Approximate values: calculated results with some random noise added.

The value we adopt for the approximate r2SCAN E(solute at interface) − E(solute in bulk In0.5Al0.5P) of substitutional Sc on the Al, Ga or In site at the In0.5Al0.5P/In0.5Ga0.5P(001) heterointerface (1.55×10¹⁴ cm⁻²) is about 0.0 eV.
What does approximate r2SCAN+rVV10 with HSE06 band edges give for the ΔE_v (MgF2 relative to Sr3P2O8) of rhombohedral Sr3P2O8(0001) covered by tetragonal MgF2(101)? about -4.6 eV.
The entry for a complex of fluorine replacing oxygen and gallium replacing zinc in B4 zinc oxide records the approximate r2SCAN ΔE relative to the closest pair (lowest found, q = +2, d = 3.79 Å) as -0.5 eV.
For the ΔE_v (In2Se3-tet relative to ZrSe2) of ZrSe2 on In2Se3-tet (remark: this method failed a lab check: barrier for holes), approximate r2SCAN+rVV10 with HSE06 band edges yields about 0.6 eV.
The approximate HSE06 data give the binding energy of the complex (> 0 is attractive) for neutral pair from neutral constituents for a complex of nitrogen at a substitutional site and tellurium at a substitutional site in diamond cubic silicon as 2.5 eV.
Next is carbon occupying the arsenic site at the boundary between the AlAs layer and the underlying GaAs(001) (1.56×10¹⁴ cm⁻²), where approximate r2SCAN puts the E(solute at interface) − E(solute in bulk GaAs) at -0.42 eV.
Note that the approximate HSE06 (+/-) charge transition level above the VBM for a complex of hafnium replacing indium and an indium monovacancy in IGZO (P2/m, monoclinic, ordered alloy phase) (remark: the host may rearrange around Hf_In–v_In(+1); Hf_In–v_In can rearrange into a lower defect) is 1.36 eV.
For the minimum segregation energy for the Pb impurity in Ta at T = 700 K, the approximate r2SCAN value is -0.5 eV.
The (+/0) charge transition level below the CBM that approximate PBE0 assigns to O vacancy in bixbyite In2O3 (Ia-3) (remark: at or just beyond a band edge in HSE06) is 0.5 eV.
The predicted ΔE_v (WTe2 relative to Cu2WS4) for a bilayer with Cu2WS4 on top of WTe2 (remark: this method failed a lab check: barrier for holes), using approximate r2SCAN+rVV10 with HSE06 band edges, is 1.6 eV.
In the case of V_{Ge}-mediated B_{Ge} diffusion in germanium (Fd-3m, cubic, diamond-cubic, doubly negative, unpaired electrons: 1) (remark: The search reached its limit of time before it had tried every likely hop, so a lower path is likelier than usual; At the lowest form or the saddle a carrier is only weakly bound, and spreads over much of the supercell), the migration barrier for 3D diffusion from approximate r2SCAN is 2.3 eV.
The short answer is that the approximate r2SCAN energy of segregation from the germanium interior to the interface for Se_Ge at the GaAs/Ge(001) heterointerface (1.55×10¹⁴ cm⁻²) is about -0.40 eV.
The approximate r2SCAN ΔE_c (AlAs relative to GaAs) for the AlAs-on-GaAs(001) heterointerface is about 0.29 eV.
